Predictions of a model fitted to DFT for real and hypothetical materials (not first-principles results).

amorphous silicon-tellurium-selenium (22 at.% Si, 3 at.% Te and 75 at.% Se); ML-r2SCAN with HSE06's shift (remark: a learned potential made the glass; this method failed a lab check); predicted E$_{g}$ (Tauc) 1.74 eV
nickel-tungsten metallic glass (55 at.% Ni and 45 at.% W); ML-r²SCAN (remark: a learned potential made the glass); formation energy per atom (E$_{form}$) 0.20 eV per atom
film of W$_{3}$Zr on amorphous HfO$_{2}$; ML-r²SCAN (remark: a learned potential made the glass; this method failed a lab check); Φ$_{m}$,eff 3.65 eV
AlN (0001)–Ta$_{2}$B interface; ML-r2SCAN with HSE06 band edges (remark: this method failed a lab check); n-type Schottky barrier height 2.55 eV
rhombohedral C$_{2}$O$_{3}$ (space group R$\bar{3}$); ML-HSE06+D3; formation energy -0.97 eV per atom
a-Y$_{20.3}$Ta$_{11.3}$Nb$_{2.7}$O$_{65.6}$; ML-r2SCAN with HSE06's shift (remark: a learned potential made the glass; this method failed a lab check); predicted E$_{g}$ (Tauc) 4.78 eV
orthorhombic ordered Ba$_{0.5}$Ca$_{0.5}$Au$_{2}$O$_{4}$ (space group Pna2$_{1}$); ML-DD-r2SCANH; predicted band gap 3.70 eV
a-GeS$_{3}$; ML-r2SCAN+rVV10 (remark: a learned potential made the glass); formation energy per atom (E$_{form}$) -0.19 eV per atom
3C-Ag, single cobalt impurity atom; ML-r²SCAN; solution enthalpy referenced to the pure solute element 1.19 eV
Fe2P-structured Pd$_{2}$Si (10$\bar{1}$1)–Ca (111) interface; ML-r2SCAN+rVV10 (remark: this method failed a lab check); reversible work per unit area to separate the interface into two free surfaces 2.38 J/m2
monoclinic Zn$_{8}$PtY$_{2}$ (space group C2/m), neutral Y vacancy, μ_Y at the Y-rich limit; ML-r²SCAN; formation enthalpy 3.08 eV
tetragonal ordered In$_{0.5}$Al$_{0.5}$As (space group I$\bar{4}$2d), Ta substitutional on In, in the growth limit that most favours this defect; ML-r2SCAN+rVV10 with HSE06 band edges (remark: further charges may be stable); formation energy for E$_{F}$ in the middle of the band gap 2.32 eV
HoRh (110)/PdS$_{2}$ (001) interface; ML-r2SCAN+rVV10 with HSE06 band edges (remark: this method failed a lab check; 4f levels left out); n-type Schottky barrier height 0.31 eV
film of Ga$_{3}$Co on amorphous HfO$_{2}$; ML-r²SCAN (remark: a learned potential made the glass); unrelaxed W$_{ad}$ 0.78 J/m2
Sb$_{2}$Se$_{3}$ (100)/rhombohedral Al$_{2}$O$_{3}$ (01$\bar{1}$2) heterojunction; ML-r2SCAN+rVV10 with HSE06 band edges; hole barrier from Sb$_{2}$Se$_{3}$ into Al$_{2}$O$_{3}$ 2.51 eV
tetragonal VCrPd$_{4}$ (space group P4/mmm), neutral Cr vacancy, μ_Cr at the Cr-rich limit; ML-r²SCAN; formation enthalpy 1.76 eV
AlN (10$\bar{1}$0)–TaAl$_{3}$ interface; ML-r2SCAN with HSE06 band edges (remark: this method failed a lab check); n-type Schottky barrier height 2.46 eV
tetragonal Ta$_{2}$Fe$_{11}$Co$_{2}$ (space group I$\bar{4}$m2), (1 1 6) slab; ML-r²SCAN; WF 4.34 eV
Ba0.5Ca0.5Zr0.75Hf0.25O3/KNbO3 on PbHf0.75Ti0.25O3(001); an ML model of a dielectric-dependent hybrid + SOC (remark: this method failed a lab check); hole barrier from Ba$_{0.5}$Ca$_{0.5}$Zr$_{0.75}$Hf$_{0.25}$O$_{3}$ into KNbO$_{3}$ -0.60 eV
TbTi2BeSiGe (space group Amm2); ML-r2SCAN, quasi-harmonic to first order; α$_{V}$/3 at 300 K (r2SCAN) 8.6 ppm/K
hexagonal Hf$_{10}$Sc$_{5}$Cd$_{9}$ (space group P$\bar{6}$m2), (20$\bar{2}$1) slab; ML-r2SCAN+rVV10; WF 3.90 eV
KErS2 (space group R-3m), (10-11) surface, from the bulk band edges; ML-HSE (remark: 4f levels left out); VBM depth below vacuum 5.04 eV
triclinic C$_{16}$H$_{14}$Cl$_{3}$Hf$_{3}$O (space group P$\bar{1}$); ML-HSE; predicted band gap 1.49 eV
a-Al$_{18.4}$Na$_{12.2}$P$_{10.2}$O$_{59.2}$; ML-r²SCAN (remark: a learned potential made the glass); static relative permittivity 6.23